Estimated by a model fitted to DFT

Q: What does surrogate r²SCAN+rVV10 give for TbZn(110) deposited on Sr3V2O8(0001) (remark: this method failed a lab check: work of separation)?
A: The work of separation is 1.17 J/m².

Task: estimate the surrogate r²SCAN+rVV10 result for Pnnm InS(010) on P-4m2 InGaP2(100) [zincblende (110)].
Answer: work of separation 1.21 J/m²

Q: What does surrogate r²SCAN+rVV10 give for YH2(111) deposited on CaMg2As2(0001) (remark: this method failed a lab check: work of separation)?
A: The work of separation is 0.86 J/m².

Q: What does surrogate r²SCAN+rVV10 give for ZrTe3(001) deposited on Rb2PtCl6(110) (remark: this method failed a lab check: work of separation)?
A: The work of separation is 0.18 J/m².

Q: What does surrogate r²SCAN+rVV10 give for SrMg2N2(0001) deposited on BiI3(0001)?
A: The work of separation is 0.34 J/m².

Q: What does surrogate r²SCAN+rVV10 give for Nb3Au(111) deposited on InN(0001)A (remark: this method failed a lab check: work of separation)?
A: The work of separation is 3.8 J/m².

Q: What does surrogate r²SCAN+rVV10 give for Pnma Cr3C(010) on P42/mnm Ti2N(111)?
A: The work of separation is 4.94 J/m².

Task: estimate the surrogate r²SCAN+rVV10 result for I4/mmm In(110) on Pm-3m LaPb3(110).
Answer: work of separation 1.24 J/m²